# Surrogate-model predictions for possibly hypothetical materials

Pb3Ca2S8 (space group C2/m) (at T = 300 K) was studied in ML-DFT-r2SCAN, where its monoisotopic lattice thermal conductivity equals 2.31 W/m-K. Within ML-DFT-r2SCAN, Ga2YLaO6 (space group I41) (at T = 300 K) is found to have a monoisotopic lattice thermal conductivity of 3.9 W/m-K. ScMo2As3Se7S3 (space group C2/m) (temperature: 300) was studied in ML-DFT-r2SCAN, where its κ_L (avg., isotopically pure, 300 K, r2SCAN-BTE) equals 3.4 W/m-K. Rb2WO6Te (space group P-43m) (at T = 300 K) was studied in ML-DFT-r2SCAN, where its monoisotopic lattice thermal conductivity equals 0.92 W/m-K. Within ML-r2SCAN+rVV10, SnZnAsP (space group Cc) is found to have a κ_L (avg., isotopically pure, 300 K, r2SCAN-BTE) of 23.9 W/m-K. Within ML-DFT-r2SCAN, SnGd2S5 (space group C2/m) (temperature: 300) is found to have a κ_L (avg., isotopically pure, 300 K, r2SCAN-BTE) of 2.57 W/m-K. BiBa4AsO (space group I4mm) (at T = 300 K) was studied in ML-r2SCAN+rVV10, where its monoisotopic lattice thermal conductivity equals 0.97 W/m-K. Nb2ZrZnO8 (space group P2) was studied in ML-DFT-r2SCAN, where its κ_L (avg., isotopically pure, 300 K, r2SCAN-BTE) equals 3.3 W/m-K.